Estimates, from a fitted model

# ML-estimated elastic constant C33 [gigapascals]; ML-estimated Debye temperature [kelvins]
ClCuF is 37, 241
TiB$_{1.8518}$S$_{0.1182}$ (P6/mmm) is 430, 1080
K$_3$Nd$_3$Se$_4$Te$_8$ is 48, 184
InS$_4$Sb is 42, 210
H$_4$NdRb is 43, 252
B$_2$Mo$_5$O is 430, 496
C$_9$Lu$_2$Y$_{10}$ is 150, 345
AlCdDy is 120, 299
CGe$_2$ (P6$_2$22) is 240, 505
Mn$_3$O (P6$_3$/mmc) is 230, 427
S$_5$Ta$_{19}$ is 310, 275
PdBrF is 43, 178
Cs2.94Rb0.06FeI5 is 19, 103
Ba2Ga3Ag19S16 is 80, 186
GaNaSe$_2$ is 56, 207
F2 is 11, 157
Zn0.81Ca0.19O is 180, 394
AgSe2 is 77, 186
CuSi$_2$ is 210, 475